According to ML-r2SCAN meta-GGA, KMgZnGa4CuPt4 (space group P-6m2) has a resistivity ρ at 300 K of 15.9 μΩ·cm. According to ML-r2SCAN+rVV10 with HSE06 band edges, Rh(111) on BaO(001) has a ΦBn of 1.74 eV. According to ML-r2SCAN meta-GGA, the ScPdIn5(001) surface (space group P4/mmm, tetragonal) has a work function φ of 4.17 eV. According to ML-r2SCAN with hybrid band edges, the amorphous Ga2Mg2O5–4H-SiC interface (remark: a learned potential made the glass; this method failed a lab check) has a ΔEc (Ga2Mg2O5 relative to 4H-SiC) of -0.59 eV. At the ML-r2SCAN+rVV10 level, Bi(0001)/1L-HfSe2 shows an unrelaxed work of adhesion of 0.29 J/m2. According to ML-r2SCAN+rVV10, BL Sb4Te3Se3 (remark: this method failed a lab check) has a reversible work of separation per unit interface area of 0.310 J/m2. At the ML-r2SCAN meta-GGA level, SrSc2Cd9 (space group P-3m1, trigonal) shows a predicted bandgap energy of 0.00 eV. At the ML-r2SCAN meta-GGA level, DyAsO4 (space group I41/amd) (at 300 K) shows a lattice thermal conductivity κl in the absence of isotopic disorder of 11.6 W/(m K).